Estimates, from a fitted model

For each compound: ML-estimated melting point [kelvins]; ML-estimated thermal conductivity λ [W/(m K)]; ML-estimated volume per atom [Å³]; ML-estimated enthalpy of formation [eV/atom]
NaCdI₃ (Cmcm, no. 63): 620 0.403 36 -0.99
PdBr4: 420 1.69 29 -0.26
Y₇As₃: 2000 1.78 26 -1.09
K3CaNdBr8: 920 0.473 34 -2.18
La2Rh3Se2: 1600 3.97 21 -1.15
CsS2: 720 0.77 34 -0.86
InAg₁.₇₅Bi₅.₅Ga₀.₂₅Se₁₁: 960 0.470 27 -0.34
SrCdGeSe₄ (Ama2, no. 40): 1200 0.77 28 -1.02
Cs₁.₅₇Rb₀.₄₃: 320 16.2 107 -0.07
EuB₂ (P6/mmm, no. 191): 2200 17.8 13.3 -0.45
CuIn(SbSe3)2: 840 0.86 25 -0.33